Estimated by a model fitted to DFT

Task: estimate the surrogate r²SCAN+rVV10 result for tetragonal NbP(001) with a cubic FeRh(110) overlayer.
Answer: work of separation 4 J/m²

Q: What does surrogate r²SCAN+rVV10 give for β-Ba2TiO4(10-1) with a monoclinic Cu2GeS3(010) overlayer?
A: The work of separation is 1.2 J/m².

Task: estimate the surrogate r²SCAN+rVV10 result for tetragonal Ga2AsP(100) [zincblende (110)] with a fcc Th(111) overlayer (remark: this method failed a lab check: work of separation).
Answer: work of separation 2.3 J/m²

Q: What does surrogate r²SCAN+rVV10 give for rhombohedral InSe(0001) with an orthorhombic PdSi(101) overlayer (remark: this method failed a lab check: work of separation)?
A: The work of separation is 0.6 J/m².

Q: What does surrogate r²SCAN+rVV10 give for P-6m2 MoP(10-10) on P4/mbm Hf3Si2(100)?
A: The work of separation is 3.3 J/m².

Task: estimate the surrogate r²SCAN+rVV10 result for Fm-3m Co2FeAl(111) on Pbcn Mo2C(010).
Answer: work of separation 5.1 J/m²

Task: estimate the surrogate r²SCAN+rVV10 result for tetragonal SnO2(110) with a cubic CeO2(110) overlayer.
Answer: work of separation 1.3 J/m²

Task: estimate the surrogate r²SCAN+rVV10 result for hexagonal TiB2(10-11) with a rhombohedral MoB2(10-14) overlayer.
Answer: work of separation 3.2 J/m²

Q: What does surrogate r²SCAN+rVV10 give for P6422 TaSi2(0001) on P41212 SiO2(101) (remark: this method failed a lab check: work of separation)?
A: The work of separation is 2.5 J/m².

Task: estimate the surrogate r²SCAN+rVV10 result for P63/mmc PtSn(10-10) on Pnma Cr3C2(001).
Answer: work of separation 2.6 J/m²

Q: What does surrogate r²SCAN+rVV10 give for In(101) on a Re-terminated rhenium diboride-type ReB2(0001) substrate (remark: this method has passed no lab check, and failed one on pairs that react)?
A: The work of separation is 2.9 J/m².

Task: estimate the surrogate r²SCAN+rVV10 result for rhombohedral Bi3Se4(0001) with a hexagonal Ru(0001) overlayer.
Answer: work of separation 2.4 J/m²

Task: estimate the surrogate r²SCAN+rVV10 result for hexagonal LaGa2(0001) with a TaN(10-10) [P-6m2] overlayer.
Answer: work of separation 2.8 J/m²

Q: What does surrogate r²SCAN+rVV10 give for Pm-3m NbIr3(110) on I-4 Zr3Te(100)?
A: The work of separation is 4.8 J/m².

Q: What does surrogate r²SCAN+rVV10 give for P-3m1 Mg3Sb2(10-11) on P212121 BeO2H2(101)?
A: The work of separation is 0.5 J/m².

Task: estimate the surrogate r²SCAN+rVV10 result for P-6m2 WN(10-10) on R-3m NaLuS2(0001) (remark: this method failed a lab check: work of separation).
Answer: work of separation 0.5 J/m²